Estimates from a network trained on simulations for possibly hypothetical materials (not simulated directly).

Formula	Functional	Remark	Result
amorphous Zr65In35	ML-r2SCAN meta-GGA	a learned potential made the glass	energy of formation from the elements -0.1 eV/atom
Zn0.0625Mg0.9375S/Hg0.4375Zn0.5625S0.875Se0.0625Te0.0625 interface on GaAs(001)	ML-HSE06+SOC	this method failed a lab check	barrier height for electrons going from Zn0.0625Mg0.9375S to Hg0.4375Zn0.5625S0.875Se0.0625Te0.0625 -1.5 eV